crystal; space group; case; theory; remark; ΔH_f (E_F = E_VBM + E_g/2) [eV]
Ag₂MgSnSeS₃; Cm; silver antisite on the tin site, at the chemical potential limit most favorable to the defect; ML-r2SCAN+rVV10 with HSE06 band edges; further charges may be stable; 2.10